Machine-learning estimates for real and hypothetical materials (not first-principles results)

HfY₂Mg₂AlC₁₂ (Pmc2₁, orthorhombic), (001) surface plane by ML-DFT-r2SCAN -> E_surf 0.8 J m-2
TmCrO4 (I4122) by ML-r2SCAN+U and HSE06 -> static relative permittivity 13